Note: every value here is a machine-learned estimate of the named method's result; none was calculated or measured. Some random noise has been added.

Estimated neutral complex binding energy for B occupying one W site next to Ba on the W sublattice in WSe2 (P63/mmc) (estimated HSE06): about 1.61 eV.
For an extra Cl atom between lattice sites directly beside the Zr_Ca substitutional defect in fluorite CaF2 (remark: all defects neutral), the estimated HSE06 binding energy is about 8.1 eV.
Density functional theory with estimated HSE06 puts the association energy (energy released on pairing, with all species neutral) for an extra B atom on the monolayer next to an adsorbed vanadium atom in monolayer MoTe2 at about 1.0 eV.
In estimated HSE06, the pairing energy (isolated neutral defects minus neutral pair, positive if bound) associated with the Au interstitial adjacent to the Sr-on-Ga substitution in zinc-blende GaSb is 1.9 eV.
In the case of monolayer MoSe2 with the La-on-Mo substitution sitting right next to a vacant Se site, the neutral-pair binding energy (positive when the pair is more stable than its separate neutral parts) from estimated HSE06 is about 2.6 eV.
